| Compound | Symmetry | System | Functional | Heat of solution from its element [eV] |
|---|---|---|---|---|
| bcc Hf | - | isolated Sn solute atom | ML-r2SCAN | -0.94 |
| Bi | R-3m | isolated Sc solute atom | ML-r2SCAN+rVV10 | -0.10 |
| Al | P63/mmc | isolated Ga solute atom | ML-r2SCAN | 0.36 |
| fcc Ru | - | isolated Cu solute atom | ML-r2SCAN | 0.77 |
| Mo | Im-3m | isolated Ta solute atom | ML-r2SCAN | -0.67 |
| Pt | I4/mmm | dilute Cu solute | ML-r2SCAN | -0.38 |
| fcc Pd | - | isolated Sb solute atom | ML-r2SCAN | -1.73 |
| In | I4/mmm | isolated Ge solute atom | ML-r2SCAN | 0.75 |
| Rh | Fm-3m | isolated Cr solute atom | ML-r2SCAN | -0.57 |